Values estimated by a neural network for materials that may not exist.

Compound & Symmetry & Case & Method & Remark & Result \\
\hline
Sr(111) on Zr-ended Zr2SnC(0001) (211 MAX structure) & - & - & ML-r2SCAN+rVV10 & this method failed a lab check & work of separation 1.9 J/m² \\
H-terminated diamond(001) with an Au$_{5}$Sn overlayer & - & - & ML-r2SCAN meta-GGA & - & interface energy 0.5 J/m² \\
Rb$_{2}$NaScCl$_{6}$ & Fm-3m, No. 225 & - & ML-r2SCAN+U+rVV10 & - & energy of formation -2.4 eV per atom \\
V4Zn5 & I4/mmm & neutral Zn vacancy, Zn-rich & ML-r2SCAN meta-GGA & - & defect formation energy 1.4 eV \\
1L-BiOI on a Mg(10-10) electrode & - & - & ML-r2SCAN+rVV10 & - & unrelaxed work of separation 0.3 J/m² \\
Rb$_{4}$Lu$_{2}$U$_{3}$NiMoO$_{16}$ & P-1, No. 2 & - & ML-r2SCAN+U & without LO-TO splitting & top optical phonon 754 cm⁻¹ \\
Sr2BeRuO6 & C2/m & - & ML-HSE06 hybrid DFT & - & estimated band gap 0.1 eV \\
silicon yttrium titanium oxynitride glass (Y/(Si+Y+Ti) = 0.16, Ti/(Si+Y+Ti) = 0.04, N/(N+O) = 0.26) & - & - & an ML model of a learned potential & - & density 3.0 g/cm³ \\
V on amorphous HfSiO4 & - & - & ML-r2SCAN meta-GGA & a learned potential made the glass & unrelaxed work of separation 2.5 J/m² \\
SrCN$_{2}$ & R-3m, No. 166 & - & ML-r2SCAN meta-GGA & without LO-TO splitting & top optical phonon 2074 cm⁻¹ \\
ZnAl$_{2}$S$_{4}$ & Fd-3m, No. 227 & - & ML-r2SCAN meta-GGA & without LO-TO splitting & top optical phonon 452 cm⁻¹ \\
GdY$_{2}$SbO$_{7}$ & Cmcm, No. 63 & (1 3 1) slab & ML-r2SCAN meta-GGA & - & ionization potential 5.9 eV \\
Mg$_{4}$Cu$_{9}$Ag$_{3}$ & P3m1, No. 156 & (11-20) slab & ML-r2SCAN meta-GGA & - & surface energy 1.2 J/m² \\
Nb$_{0.86}$Ti$_{0.14}$O$_{2.43}$ glass & - & - & ML-r2SCAN with HSE06's shift & a learned potential made the glass; this method failed a lab check & estimated Tauc gap 4.1 eV \\
1L-MoSi$_{2}$N$_{4}$ on a Ru(0001) electrode & - & - & ML-r2SCAN+rVV10 & - & unrelaxed work of separation 0.5 J/m² \\
InGaP$_{2}$(001) with a V$_{3}$Ir overlayer & - & - & ML-r2SCAN meta-GGA & - & interface energy 0.7 J/m² \\
C$_{13}$H$_{16}$N$_{4}$P$_{4}$S & P-1, No. 2 & - & ML-r2SCAN+rVV10 & - & mean electron mass 5 electron masses \\
Sr$_{4}$Ta$_{2}$O$_{9}$ & P6$_{3}$/m, No. 176 & - & ML-r2SCAN meta-GGA & - & hole mass 8 m_e \\
LaScO3 & Pnma & (001) surface, from the bulk band edges & ML-r2SCAN meta-GGA & - & ionization potential 6.0 eV \\
Y$_{2}$Sc$_{2}$AlZn$_{10}$B & R3m, No. 160 & - & ML-r2SCAN meta-GGA & - & mean linear thermal expansion at 300 K 15 ppm/K \\
InP$_{0.75}$As$_{0.25}$–In$_{0.5625}$Al$_{0.0625}$Ga$_{0.375}$As$_{0.5625}$P$_{0.4375}$ heterointerface on InP(001) & - & - & ML-HSE06 + SOC & this method failed a lab check & hole barrier from the first layer into the second -0.1 eV \\
hafnium scandium zirconium oxynitride glass (Sc/(Hf+Sc+Zr) = 0.27, Zr/(Hf+Sc+Zr) = 0.05, N/(N+O) = 0.22) & - & - & ML-r2SCAN+rVV10 & a learned potential made the glass & density 8.2 g/cm³ \\
Tl(0001) on Ta$_{2}$O$_{5}$(100) & - & - & ML-r2SCAN+rVV10 with HSE06 band edges & - & electron barrier 0.4 eV \\
Ag$_{2}$GeSeS$_{2}$ & Cc, No. 9 & - & ML-r2SCAN meta-GGA & - & static permittivity 11 \\
U$_{3}$Si$_{2}$C$_{2}$ & I4/mmm, No. 139 & - & ML-r2SCAN meta-GGA & - & estimated band gap 0.0 eV \\
PdSn & R-3m, No. 166 & (01-12) slab & ML-r2SCAN meta-GGA & - & adsorption energy of H by r2SCAN -0.1 eV \\
La$_{2}$MgSc$_{2}$MnMoO$_{12}$ & C2/c, No. 15 & - & ML-r2SCAN meta-GGA & without LO-TO splitting & top optical phonon 782 cm⁻¹ \\
SrEuAs2 & P-62m & - & ML-r2SCAN+rVV10 & - & estimated band gap 0.0 eV \\
Lu$_{0.54}$Nb$_{0.39}$Al$_{0.07}$O$_{1.89}$ glass & - & - & ML-r2SCAN+rVV10 & a learned potential made the glass & density 7.0 g/cm³ \\
In0.3125Ga0.6875As0.75Sb0.25/Al0.9375Ga0.0625As0.0625Sb0.9375 on InAs(001) & - & - & ML-HSE06 + SOC & this method failed a lab check & electron barrier from the first layer into the second 1.1 eV \\
LaAl0.75Sc0.25O3/SrTi0.25Ge0.75O3 on LaAlO3(001) & - & - & an ML model of a dielectric-dependent hybrid + SOC & this method failed a lab check & electron barrier from the first layer into the second -1.4 eV \\
monolayer α-In2Se3 (tetrahedral In down) on TiC(100) & - & - & ML-r2SCAN+rVV10 with HSE06 band edges & this method failed a lab check & electron barrier 0.6 eV \\